Note: every value here is a machine-learned estimate of the named method's result; none was calculated or measured. Some random noise has been added.

The ML-predicted r2SCAN result for the interface segregation energy (referenced to the dopant inside the semiconductor, negative if the best interface site attracts it) of a substitutional Te atom at the amorphous HfO2/Si(001) interface (remark: an idealized interface; a learned potential made the glass) is about -0.6 eV.
The ML-predicted r2SCAN interfacial segregation energy for interstitial N at the interface between La3Sn7 (relaxed from COD 1563210) and SiGe(001) (remark: an idealized interface) is -2.5 eV.
Using ML-predicted r2SCAN, we find that the segregation energy per dopant atom for the Pd_i defect at an interface site in the Re/Si(111) stack (remark: an idealized interface) is -1.8 eV.
We consider an interstitial vanadium atom added to a vacancy with two Se on neighbouring lattice sites in silicon (remark: all defects neutral), for which the ML-predicted HSE06 incremental interstitial binding energy is 1.92 eV.
The ML-predicted HSE06 data give the total binding energy (energy released on assembling the neutral cluster from isolated neutral defects) for a dopant-vacancy complex of composition SbZn3V in Si as 7.3 eV.
Note that the ML-predicted HSE06 complex binding energy (sum of the two neutral formation energies minus that of the neutral pair) for the 1NN complex of the O monovacancy with Li occupying one Ce site in CeO2 is 4.1 eV.
The ML-predicted r2SCAN functional places the segregation energy per dopant atom for a substitutional Te atom at the Al/Si(001) interface (remark: an idealized interface) at -2.2 eV.
Our ML-predicted HSE06 estimate of the pair dissociation energy (energy needed to split the neutral pair into isolated neutral defects) for fluorite CeO2 containing Si on the O sublattice and an interstitial Li atom as nearest neighbours is about 1.96 eV.
The interfacial work of separation for the In(101)-on-Ti5Si3(10-10) (Mn5Si3 structure) interface carrying 1.3e15 B atoms per square centimetre (remark: this method has passed no lab check, and failed one on pairs that react), according to ML-predicted r2SCAN+rVV10, is about 1.4 J/m2.
Property: pair binding strength (energy by which the neutral pair lies below its separate neutral constituents); system: interstitial H adjacent to the Mg_Si substitutional defect in SiGe; ML-predicted HSE06 value: 2.1 eV.
Density functional theory with ML-predicted r2SCAN puts the segregation energy (energy change on moving the dopant from inside the semiconductor to its most stable interface site) for a single Ni interstitial located at the Ge(001)/Re (hcp) boundary (remark: an idealized interface) at -1.9 eV.
ML-predicted r2SCAN+rVV10 puts the relaxed separation energy per unit area for a layer of Fe(110) on a substrate of O-ended delafossite-type PdCoO2(0001) with a sheet density of 7.3e14 Mn atoms per cm² sandwiched between them (remark: this method has passed no lab check, and failed one on pairs that react) at 3.72 J/m².
For the binding energy (neutral pair relative to its separate neutral parts, positive if bound) of a complex of O at an interstitial site and one Fe atom in place of a host Ga atom at nearest-neighbour separation in crystalline InGaZnO4, with Ga and Zn ordered in rows, ML-predicted HSE06 yields 0.5 eV.
For the 1NN complex of interstitial S with Ag on a host lattice site in Ge, the ML-predicted HSE06 pair stabilization energy (energy saved by combining two neutral defects into a neutral complex) is 0.88 eV.
ML-predicted r2SCAN | the Au3Zn/Si(111) heterointerface hosting an interstitial Cr atom (remark: an idealized interface) | segregation energy (energy change on moving the dopant from inside the semiconductor to its most stable interface site) | -1.1 eV
The entry for substitutional Cr on the Ce site and one Ba atom in place of a host Ce atom in adjacent positions in the CeO2 (Fm-3m) lattice (remark: all defects neutral) records the ML-predicted HSE06 pair binding energy as 1.3 eV.
For a substitutional N atom located at the Ge(110)/Lu3Si5 boundary (remark: an idealized interface), the minimum segregation energy (interface minus semiconductor interior, at the most favourable site) expected from ML-predicted r2SCAN is -3.1 eV.
At the ML-predicted r2SCAN level, the minimum segregation energy (interface minus semiconductor interior, at the most favourable site) for the Cu_i defect at the amorphous Hf0.5Zr0.5O1.45N0.36/Si(001) interface (remark: an idealized interface; a learned potential made the glass) is -1.35 eV.
